| Formula | Theory | Remark | Result |
|---|---|---|---|
| Hg0.9375Mg0.0625S0.6875Se0.3125/AlAs on GaAs(001) | ML-HSE06 + SOC | this method failed a lab check | hole barrier from Hg0.9375Mg0.0625S0.6875Se0.3125 into AlAs 0.14 eV |
| junction between InP0.9375Sb0.0625 and InP, strained to GaAs (001) | ML-HSE06 + SOC | this method failed a lab check | hole barrier from InP0.9375Sb0.0625 into InP 0.26 eV |
| junction between InAs and Al0.1875Ga0.8125Sb, strained to InAs (110) | ML-HSE06 + SOC | this method failed a lab check | hole barrier from InAs into Al0.1875Ga0.8125Sb -0.56 eV |
| GaP0.1875Sb0.8125/In0.25Al0.75P on In0.535Al0.465As(110) | ML-HSE06 + SOC | this method failed a lab check | hole barrier from GaP0.1875Sb0.8125 into In0.25Al0.75P 1.26 eV |
| junction between In0.75Ga0.25P and In0.1875Ga0.8125P, strained to GaAs (001) | ML-HSE06 + SOC | this method failed a lab check | hole barrier from In0.75Ga0.25P into In0.1875Ga0.8125P -0.02 eV |
| junction between In0.8125Ga0.1875As and In0.25Al0.75Sb, strained to GaAs (001) | ML-HSE06 + SOC | this method failed a lab check | hole barrier from In0.8125Ga0.1875As into In0.25Al0.75Sb -0.64 eV |
| junction between GaAs0.4375Sb0.5625 and AlAs0.8125P0.1875, strained to InP (110) | ML-HSE06 + SOC | this method failed a lab check | hole barrier from GaAs0.4375Sb0.5625 into AlAs0.8125P0.1875 0.96 eV |
| Si0.9375Sn0.0625/Al0.0625Ga0.9375P0.6875Sb0.3125 on Si0.25Ge0.75(001) | ML-HSE06 + SOC | this method failed a lab check | hole barrier from Si0.9375Sn0.0625 into Al0.0625Ga0.9375P0.6875Sb0.3125 -0.21 eV |
| junction between In0.875Ga0.125As and In0.875Al0.125P, strained to InP (001) | ML-HSE06 + SOC | this method failed a lab check | hole barrier from In0.875Ga0.125As into In0.875Al0.125P 0.58 eV |
| junction between In0.4375Ga0.5625Sb and In0.625Ga0.375As0.8125Sb0.1875, strained to In0.9375Al0.0625As0.4375Sb0.5625 (001) | ML-HSE06 + SOC | this method failed a lab check | hole barrier from In0.4375Ga0.5625Sb into In0.625Ga0.375As0.8125Sb0.1875 0.15 eV |
| junction between In0.5Ga0.5As and In0.0625Al0.5625Ga0.375Sb, strained to InP (001) | ML-HSE06 + SOC | this method failed a lab check | hole barrier from In0.5Ga0.5As into In0.0625Al0.5625Ga0.375Sb -0.65 eV |
| GaAs/In0.8125Al0.1875P on Al0.125Ga0.875Sb(001) | ML-HSE06 + SOC | this method failed a lab check | hole barrier from GaAs into In0.8125Al0.1875P 0.59 eV |
| Si0.3125Ge0.6875/Si0.71875Ge0.28125 on Si(110) | ML-HSE06 + SOC | this method failed a lab check | hole barrier from Si0.3125Ge0.6875 into Si0.71875Ge0.28125 0.44 eV |
| junction between Al0.9375Ga0.0625Sb and InP, strained to InAs (110) | ML-HSE06 + SOC | this method failed a lab check | hole barrier from Al0.9375Ga0.0625Sb into InP 0.59 eV |
| junction between In0.625Ga0.375As and Al0.25Ga0.75As0.3125P0.6875, strained to GaAs (110) | ML-HSE06 + SOC | this method failed a lab check | hole barrier from In0.625Ga0.375As into Al0.25Ga0.75As0.3125P0.6875 0.64 eV |
| junction between Al0.125Ga0.875Sb and MgSe0.8125Te0.1875, strained to InP (001) | ML-HSE06 + SOC | this method failed a lab check | hole barrier from Al0.125Ga0.875Sb into MgSe0.8125Te0.1875 2.14 eV |
| junction between MgS0.875Se0.125 and MgS, strained to InP (001) | ML-HSE06 + SOC | this method failed a lab check | hole barrier from MgS0.875Se0.125 into MgS 0.20 eV |
| junction between Al0.8125Ga0.1875As and GaAs0.8125P0.125Sb0.0625, strained to AlAs (001) | ML-HSE06 + SOC | this method failed a lab check | hole barrier from Al0.8125Ga0.1875As into GaAs0.8125P0.125Sb0.0625 -0.54 eV |
| junction between Ge and Si0.125Ge0.875, strained to GaAs (110) | ML-HSE06 + SOC | this method failed a lab check | hole barrier from Ge into Si0.125Ge0.875 0.08 eV |
| junction between In0.6875Al0.3125P and In0.5Al0.4375Ga0.0625As, strained to GaP (001) | ML-HSE06 + SOC | this method failed a lab check | hole barrier from In0.6875Al0.3125P into In0.5Al0.4375Ga0.0625As -0.50 eV |
| junction between ZnS0.25Se0.6875Te0.0625 and Si, strained to Si (001) | ML-HSE06 + SOC | this method failed a lab check | hole barrier from ZnS0.25Se0.6875Te0.0625 into Si -0.42 eV |
| junction between In0.1875Al0.8125As and AlSb, strained to GaSb (001) | ML-HSE06 + SOC | this method failed a lab check | hole barrier from In0.1875Al0.8125As into AlSb -0.38 eV |
| junction between GaAs0.625P0.375 and In0.375Al0.3125Ga0.3125P, strained to GaAs (001) | ML-HSE06 + SOC | this method failed a lab check | hole barrier from GaAs0.625P0.375 into In0.375Al0.3125Ga0.3125P 0.51 eV |
| In0.5Ga0.5As0.9375Sb0.0625/In0.9375Al0.0625As0.5P0.5 on InP(001) | ML-HSE06 + SOC | this method failed a lab check | hole barrier from In0.5Ga0.5As0.9375Sb0.0625 into In0.9375Al0.0625As0.5P0.5 0.26 eV |